Note: every value here is a machine-learned estimate of the named method's result; none was calculated or measured. Some random noise has been added.

If you need the binding energy of the added interstitial for interstitial Cl added to the Ga4V complex in Ge (Fd-3m) (remark: all defects neutral), ML-HSE06 gives 5.2 eV.
For the Re(0001)-on-WO3(010) (monoclinic tungsten trioxide structure) interface carrying O at a dose of 4.5e14 cm^-2 (remark: this method failed a lab check: a work of adhesion's change between two substrates), the impurity-modified work of separation at the ML-r2SCAN+rVV10 level of theory is 0.95 J/m².
ML-HSE06 binding energy (cost of moving the two defects far apart, all species neutral) for the O_i defect next to vanadium at an interstitial site in zinc-blende BAs: about 1.2 eV.
As for Ga(010) bonded to ZrO2(110) (polar orthorhombic hafnia structure) with H at an areal density of 11.7 nm^-2 in between (remark: not checked against measurements), the relaxed film-substrate work of separation with ML-r2SCAN comes out at 0.5 J/m².
The segregation energy (negative when the best interface site is more stable than a site inside the semiconductor) for the Ru interstitial at the junction of Pt3In and Si(001) (remark: an idealized interface), according to ML-r2SCAN, is -1.6 eV.
Using ML-r2SCAN, we find that the dopant segregation energy (best interface site relative to the semiconductor interior, negative if the interface is preferred) for interstitial C placed at the PdSi-on-Ge(001) interface (remark: an idealized interface) is -2.0 eV.
Question: For a film of Ni(111) on rutile-type RuO2(110) with S at an areal density of 2.6 nm^-2 at the interface (remark: this method has passed no lab check, and failed one on pairs that react), what is the work of separation (relaxed separated slabs minus the joined interface, per unit area, with the impurity on its preferred side) in ML-r2SCAN+rVV10? Answer: 1.3 J/m².
With ML-r2SCAN, the segregation energy (final minus initial energy as the dopant leaves the semiconductor interior for the best interface site) for Bi occupying one Si site at the buried interface of amorphous SrO-covered SiGe(001) (remark: an idealized interface; a learned potential made the glass) is 0.5 eV.
Evaluating the work of adhesion (energy per area to part the interface into relaxed surfaces, leaving the impurity where the energy is lower) for an overlayer of Au(001) on TiSi(110) (FeB structure) with S at an areal density of 10.8 nm^-2 at the buried interface (remark: this method has passed no lab check, and failed one on pairs that react) with ML-r2SCAN+rVV10 gives 0.70 J/m².
For reference, the ML-r2SCAN interfacial work of separation (both surfaces relaxed, impurity retained by the one that binds it more strongly) for a film of Ag(111) on MoB(112) (α-MoB structure) with C at a coverage of 3/4 ML at the interface (remark: not checked against measurements) is about 0.77 J/m².
ML-r2SCAN puts the segregation energy per atom (most stable interface position minus a position inside the semiconductor) for the amorphous Hf2La2O7/Si(001) interface with an extra Nb atom between lattice sites (remark: an idealized interface; a learned potential made the glass) at 0.0 eV.
In the ML-r2SCAN description of WO3(001) (monoclinic tungsten trioxide structure) coated with Au(111), with H at 10.2 atoms per nm² at the boundary (remark: not checked against measurements), the work of separation (relaxed, with the impurity staying on whichever surface gives the lower energy) is 0.16 J/m².
Going by ML-r2SCAN, the impurity-modified work of separation for an overlayer of Pt(111) on Nb2O5(111) (B-type pentoxide structure) with 13.9 atoms of F per square nanometre at the buried interface (remark: not checked against measurements) should be 0.52 J/m².
Our ML-HSE06 estimate of the pair binding energy (energy of the isolated neutral defects minus that of the neutral pair) for the nearest-neighbour pair of the W_Ge substitutional defect and one Co atom in an interstitial position in GeO2 (P3121) is about 3.08 eV.
The entry for the Ga_Ge substitutional defect next to a single Sc interstitial in SiGe, ordered as zinc blende (the real alloy is random) records the ML-HSE06 neutral-state binding energy as 2.04 eV.
Result for the 1NN complex of Al substituting for Ge with Cu occupying one Ge site in Ge, ML-HSE06 level, pairing energy (isolated neutral defects minus neutral pair, positive if bound): 0.0 eV.
For the defect-pair binding energy of one Li atom in an interstitial position in the first coordination shell of one F atom in an interstitial position in germanium (remark: all defects neutral), ML-HSE06 yields 0.75 eV.
